Ti$_{2}$ReAl [Fm$\bar{3}$m] by ML-r²SCAN -> Young's modulus 202 GPa
dysprosium niobate [Pnc2] by ML-r2SCAN shifted to the HSE06 gap -> efficiency of an ideal solar cell 0.5 μm thick by direct absorption 0 %
Zr$_{4}$AgC$_{2}$S [P$\bar{6}$m2] by ML-r²SCAN -> hydrostatic bulk modulus 141 GPa
Sr$_{3}$MgMn$_{2}$O$_{8}$ [P4mm], (103) face, from the bulk band edges by ML-r2SCAN+U -> electron affinity 4.5 eV